Machine-learning estimates, not calculations

According to surrogate r²SCAN+rVV10, RuIn$_3$(101)/cubic C(110) has a W$_{sep}$ of 2.85 J m⁻².

At the surrogate r²SCAN+rVV10 level, Cr$_2$AlC(0001)/ThS$_2$(011) (remark: this method failed a lab check: work of separation) shows a W$_{sep}$ of 2.33 J m⁻².

According to surrogate r²SCAN+rVV10, MnPt(001)/α-W(111) has a W$_{sep}$ of 4.9 J m⁻².

According to surrogate r²SCAN+rVV10, Rb$_2$Te(111)/LiI(110) has a W$_{sep}$ of 0.22 J m⁻².

According to surrogate r²SCAN+rVV10, TiAl(101)/Rb$_2$S(110) (remark: this method failed a lab check: work of separation) has a W$_{sep}$ of 0.88 J m⁻².

According to surrogate r²SCAN+rVV10, PtGe$_2$(110)/VNi$_3$(112) has a W$_{sep}$ of 3.08 J m⁻².

At the surrogate r²SCAN+rVV10 level, NiMnSb(100)/Ba$_2$BiSbO$_6$(01-12) (remark: this method failed a lab check: work of separation) shows a W$_{sep}$ of 1.53 J m⁻².

At the surrogate r²SCAN+rVV10 level, Ta$_2$C(0001)/Ta$_5$B$_6$(010) shows a W$_{sep}$ of 6.53 J m⁻².

At the surrogate r²SCAN+rVV10 level, KLaTe$_2$(0001)/TiO$_2$(100) [P4$_2$/mnm] shows a W$_{sep}$ of 0.25 J m⁻².

According to surrogate r²SCAN+rVV10, Ta$_3$B$_2$(100)/AuSn(10-10) has a W$_{sep}$ of 2.73 J m⁻².

According to surrogate r²SCAN+rVV10, NiSb$_2$(101)/Ga$_3$PO$_7$(11-20) (remark: this method failed a lab check: work of separation) has a W$_{sep}$ of 1.5 J m⁻².

According to surrogate r²SCAN+rVV10, Ta$_2$AlC(0001)/NdZn(100) has a W$_{sep}$ of 3.59 J m⁻².

According to surrogate r²SCAN+rVV10, GdGaO$_3$(100)/K$_2$Se(110) has a W$_{sep}$ of 1.03 J m⁻².

At the surrogate r²SCAN+rVV10 level, HoMg(100)/Cu$_2$MgSiS$_4$(010) (remark: this method failed a lab check: work of separation) shows a W$_{sep}$ of 2.04 J m⁻².

According to surrogate r²SCAN+rVV10, YSF(10-10)/AuBr(001) has a W$_{sep}$ of 0.15 J m⁻².

At the surrogate r²SCAN+rVV10 level, P213 CoSi(100) on P42/mnm MnF2(100) (remark: this method failed a lab check: work of separation) shows a W$_{sep}$ of 0.67 J m⁻².

According to surrogate r²SCAN+rVV10, C2/m Pt3Si(10-1) on P4/mmm MnGa(001) has a W$_{sep}$ of 4.04 J m⁻².

At the surrogate r²SCAN+rVV10 level, CoSi$_2$(111)/Li$_3$N(11-20) (remark: this method failed a lab check: work of separation) shows a W$_{sep}$ of 2.93 J m⁻².

According to surrogate r²SCAN+rVV10, A15 W(110)/MoP(10-11) has a W$_{sep}$ of 4.41 J m⁻².

According to surrogate r²SCAN+rVV10, trigonal SiO$_2$(10-10)/Ba$_3$P$_2$O$_8$(0001) has a W$_{sep}$ of 1.1 J m⁻².

According to surrogate r²SCAN+rVV10, Zr(0001)/CuAl2-type Ta$_2$Si(101) (remark: this method has passed no lab check, and failed one on pairs that react) has a W$_{sep}$ of 4.09 J m⁻².

At the surrogate r²SCAN+rVV10 level, Ru$_4$Si$_3$(001)/Cu$_6$Sn$_5$(110) shows a W$_{sep}$ of 3.07 J m⁻².

At the surrogate r²SCAN+rVV10 level, Ni(110)/Ca$_2$Sn(100) (remark: this method failed a lab check: work of separation) shows a W$_{sep}$ of 2.25 J m⁻².

At the surrogate r²SCAN+rVV10 level, Ho(0001)/VN(100) shows a W$_{sep}$ of 2.9 J m⁻².